compound	symmetry	theory	ion-clamped dielectric constant
Cs9Rb3P2Se10I2	P1	ML-r²SCAN	3.32
LaAlTe3	Cc, #9	ML-r2SCANh	7.85